Neural-network predictions for known or invented materials

Task: estimate the ML-r2SCAN result for Mg4HfN4 (P-1).
Answer: optical dielectric constant 5.30

Q: What does ML-r²SCAN with HSE06's shift give for Te-Ge-Se glass (34 at.% Ge and 14 at.% Se, balance Te) (remark: a learned potential made the glass; this method failed a lab check)?
A: The estimated Eg (Tauc) is 0.60 eV.

Task: estimate the ML model of a dielectric-dependent hybrid + SOC result for the β-Ga0.75Al1.25O3/β-Al1.5In0.25Ga0.25O3 heterojunction, coherently strained to (−201)-oriented β-AlGaO3 (remark: this method failed a lab check).
Answer: CBM of β-Al1.5In0.25Ga0.25O3 relative to β-Al1.25Ga0.75O3 -0.09 eV

Task: estimate the ML-r²SCAN+rVV10 result for BAlON glass (41.3 at.% B, 5.6 at.% Al, 18.6 at.% O and 34.5 at.% N) (remark: a learned potential made the glass).
Answer: elastic modulus (E) 121 GPa

Task: estimate the ML-r²SCAN, with HSE06's ε∞ result for Dy2Ti2O7 (Fd-3m).
Answer: static εr 165

Q: What does ML-r²SCAN+U give for Cs3GaCo2F12 (P-1, no. 2)?
A: The mh* is 28.5 m_e.

Q: What does ML-r2SCAN give for Zr8Nb3SbO26 (P2/m, no. 10)?
A: The bulk elastic modulus is 184 GPa.

Q: What does ML-HSE06 give for an O_i center in BeZnO2 (R-3m, no. 166) (remark: further charges may be stable)?
A: The (+1/0) thermodynamic transition level above the valence band edge is 0.55 eV.

Q: What does ML-HSE06 give for CaY2Te4 (Fd-3m, no. 227)?
A: The estimated band gap Eg is 2.14 eV.

Q: What does ML-r²SCAN+rVV10 with HSE06 band edges give for the NbS2/single-layer BiOI contact (remark: this method failed a lab check)?
A: The ΦBn is 1.31 eV.

Task: estimate the ML-HSE06 result for the (1 3 1) Mg3C2ZrN6 surface (C2/m, no. 12) (from the bulk band edges).
Answer: ionization potential (IP) 5.50 eV

Q: What does ML-r2SCAN give for Zn2Rh2CuSi3 (Amm2)?
A: The ħω_p is 4.38 eV.

Q: What does ML-r2SCAN give for the (1 1 1) NbPd3 surface (Pm-3m, no. 221)?
A: The E_vac − EF is 4.82 eV.

Q: What does ML-r²SCAN+rVV10 with HSE06 band edges give for the TmTl(111) [Pm-3m]/Si2CN4(100) [Aea2] contact (remark: this method failed a lab check; 4f levels left out)?
A: The ΦBn is 2.44 eV.

Q: What does ML-r2SCAN give for the (01-15) B6Sb surface (R-3m, no. 166)?
A: The surface formation energy is 2.29 J m⁻².

Q: What does ML-r²SCAN+rVV10 give for AlV2PO9 (P-3m1)?
A: The estimated band gap Eg is 2.76 eV.